Surrogate-model predictions (not calculations):

Gd8Al7SbO24 (space group P-1), (010)-oriented surface by ML-r²SCAN => ionization energy 4.66 eV
LiBiTe2 (space group I41/amd), (100) surface by ML-r²SCAN => ionization energy 4.98 eV
Zn2AgGe10PSe8S6 (space group I-4), (100)-oriented surface by ML-r²SCAN => ionization energy 5.33 eV
As2Te3 (space group Pnma), (110)-oriented surface by ML-r²SCAN => ionization energy 4.98 eV
Mn3O2Te (space group Ibam), (011)-oriented surface by ML-r²SCAN => ionization energy 4.78 eV
LuSbO4 (space group P-1), (001)-oriented surface by ML-r²SCAN => ionization energy 6.21 eV
NaNi2O4 (space group P2/m), (110)-oriented surface by ML-LDA => ionization energy 5.07 eV
RbLaHgSe3 (space group Cmcm), (111)-oriented surface by ML-r²SCAN => ionization energy 4.92 eV
FeGeO3 (space group P-31m), (10-11)-oriented surface by ML-r²SCAN => ionization energy 4.66 eV
Ag3Ni2TaO6 (space group I-4), (100) surface by ML-r²SCAN => ionization energy 5.33 eV
Na3RuO4 (space group Pmn21), (211)-oriented surface by ML-r²SCAN => ionization energy 3.53 eV
NaB3H8 (space group Pmn21), (100) surface by ML-r²SCAN+rVV10 => ionization energy 7.37 eV
Na2CaTe2 (space group R-3m), (0001) surface by ML-r²SCAN => ionization energy 3.45 eV
LaGaIrO6 (space group P-31c), (0001)-oriented surface by ML-r²SCAN+rVV10 => ionization energy 4.27 eV
Mg2Al6O11 (space group P42/mnm), (101)-oriented surface by ML-r²SCAN => ionization energy 6.33 eV
La5Pa2P3O20 (space group P21/c), (010)-oriented surface by ML-r²SCAN+rVV10 => ionization energy 6.34 eV
TlRe4S8Br2 (space group P-1), (001) surface by ML-r²SCAN+rVV10 => ionization energy 5.73 eV
Ba2Au2HfSe5 (space group C2/m), (10-1) surface by ML-r²SCAN+rVV10 => ionization energy 4.80 eV
In2PbSe15S7 (space group C2/m), (10-1)-oriented surface by ML-r²SCAN => ionization energy 5.50 eV
Rb2AgScF6 (space group Fm-3m), (110)-oriented surface by ML-r²SCAN => ionization energy 6.21 eV
LiSrPuO5 (space group C2/c), (10-1)-oriented surface by ML-r²SCAN+U => ionization energy 6.18 eV
LuNO4 (space group I41/amd), (101)-oriented surface by ML-r²SCAN+rVV10 => ionization energy 6.60 eV
SiPF7 (space group R3m), (11-20)-oriented surface by ML-r²SCAN+rVV10 => ionization energy 8.32 eV
LiPN2 (space group I-42d), (110)-oriented surface by ML-r²SCAN => ionization energy 6.26 eV
Cs2ZrZn2Si2H10 (space group P-1), (01-1)-oriented surface by ML-r²SCAN => ionization energy 4.01 eV
Na3Ca2SbO6 (space group C2/m), (30-1)-oriented surface by ML-r²SCAN => ionization energy 4.44 eV
MgBe2Se3 (space group Fdd2), (111)-oriented surface by ML-r²SCAN => ionization energy 6.14 eV
BeSr26O27 (space group F-43m), (110)-oriented surface by ML-r²SCAN => ionization energy 3.45 eV
MgCdSn2As4 (space group I-4), (114)-oriented surface by ML-r²SCAN => ionization energy 5.19 eV
Ra2As2S6 (space group P-3m1), (0001)-oriented surface by ML-r²SCAN+rVV10 => ionization energy 5.29 eV
Ra2SrMoO6 (space group Fm-3m), (111)-oriented surface by ML-r²SCAN+rVV10 => ionization energy 3.09 eV
CuWO4 (space group P-1), (1-14)-oriented surface by ML-r²SCAN+rVV10 => ionization energy 7.20 eV